Estimated by a model fitted to DFT

With estimated HSE06, we obtain for Mg in place of one Hf atom beside substitutional Li on the Hf sublattice in monoclinic HfO2 (remark: shallow levels aren't counted) a 0/-1 charge-state transition energy above the VBM of 1.05 eV.